| Crystal | Theory | Remark | Work of interfacial separation per unit area [J m-2] |
|---|---|---|---|
| interface between Ru (0001) and ZnAl2O4 (001) | ML-r2SCAN+rVV10 | this method failed a lab check | 1.18 |